Crystal  Theory  Grain boundary segregation free energy [eV]
germanium in hexagonal close-packed cobalt at 850 K  ML-DFT (r2SCAN)  -0.28